Surrogate-model predictions for known or invented materials (not calculations):

* Ce4ZnCu4Ge7(11-22) [P-31m]: ML-r²SCAN work function 3.77 eV